Machine-learning estimates for possibly hypothetical materials (not first-principles results):

formula & method & remark & n at 633 nm \\
\hline
amorphous Ag54Al33W10Te3 oxide & ML-r2SCAN with HSE06's shift & a learned potential made the glass; this method failed a lab check & 2.021 \\
melt-quenched amorphous Zn0.46Hf0.42Nb0.12OxNy (N/(N+O) = 0.28) & ML-r2SCAN with HSE06's shift & a learned potential made the glass; this method failed a lab check & 2.280 \\
amorphous Mn82La18 oxide & ML-r2SCAN with HSE06's shift & a learned potential made the glass; this method failed a lab check & 2.038 \\
melt-quenched amorphous B52C7Mo6N35 (density 3.013 g/cm³) & ML-r2SCAN with HSE06's shift & a learned potential made the glass; this method failed a lab check & 2.69 \\
amorphous Bi89Ca11 oxynitride with 56% N & ML-r2SCAN with HSE06's shift & a learned potential made the glass; this method failed a lab check & 2.521 \\
melt-quenched amorphous Hf0.89Al0.11OxNy (N/(N+O) = 0.22) & ML-r2SCAN with HSE06's shift & a learned potential made the glass; this method failed a lab check & 2.232 \\
melt-quenched amorphous Ti0.54Zn0.3Ge0.16O1.7 & ML-r2SCAN with HSE06's shift & a learned potential made the glass; this method failed a lab check & 2.175 \\
amorphous Si88Pb12 oxide & ML-r2SCAN with HSE06's shift & a learned potential made the glass; this method failed a lab check & 1.562 \\